Surrogate-model predictions

ML-estimated r2SCAN+rVV10 run on Ga2AsP(100) [P-4m2] [zincblende (110)] covered by Sr3Sn2O7(100) [Cmcm] finished: work of interfacial separation = 0.6 J m⁻²
ML-estimated r2SCAN+rVV10 run on AcOBr(001) [P4/nmm] covered by Pb(100) [Fm-3m] (remark: this method failed a lab check: work of separation) finished: work of interfacial separation = 0.2 J m⁻²
ML-estimated r2SCAN+rVV10 run on TiGa3(001) [I4/mmm] covered by HfH2(112) [I4/mmm] finished: work of interfacial separation = 2.3 J m⁻²
ML-estimated r2SCAN+rVV10 run on P6/mmm BaAg5(11-21) on Cmcm Gd3NbO7(010) (remark: this method failed a lab check: work of separation) finished: work of interfacial separation = 1.1 J m⁻²
ML-estimated r2SCAN+rVV10 run on ZnWO4(010) [P2/c] covered by Nb3S4(10-10) [P63/m] (remark: this method failed a lab check: work of separation) finished: work of interfacial separation = 1.2 J m⁻²
ML-estimated r2SCAN+rVV10 run on Co2Si(100) [Pnma] covered by AuZn(100) [Pm-3m] finished: work of interfacial separation = 3.7 J m⁻²
ML-estimated r2SCAN+rVV10 run on NbSe2(0001) [P63/mmc] covered by Ti2InN(10-10) [P63/mmc] finished: work of interfacial separation = 1.4 J m⁻²
ML-estimated r2SCAN+rVV10 run on Sb2S3(101) [Pnma] covered by NbRh3(110) [Pm-3m] (remark: this method failed a lab check: work of separation) finished: work of interfacial separation = 2.6 J m⁻²
ML-estimated r2SCAN+rVV10 run on CaMoO4(001) [I41/a] covered by YMg(100) [Pm-3m] (remark: this method failed a lab check: work of separation) finished: work of interfacial separation = 3.5 J m⁻²
ML-estimated r2SCAN+rVV10 run on P6/mmm YCu5(10-10) on Fm-3m Au(110) finished: work of interfacial separation = 3.3 J m⁻²
ML-estimated r2SCAN+rVV10 run on Si3N4(10-10) [P63/m] covered by Fe(100) [Im-3m] (remark: this method failed a lab check: work of separation) finished: work of interfacial separation = 2.9 J m⁻²
ML-estimated r2SCAN+rVV10 run on Pm-3m SrHg(100) on P4/mmm CuAu(001) finished: work of interfacial separation = 2.3 J m⁻²